Machine-learning estimates, not calculations

Crystal  Symmetry  Case  Theory  Remark  (0/+) defect level above the top of the valence band [eV]
monoclinic ZrO2  P21/c  Ga on Zr's site next to interstitial O  ML-HSE06  shallow levels aren't counted  1.39